formula; space group; method; CIE 1976 lightness
HfV4In; F-43m; ML-r2SCAN; 80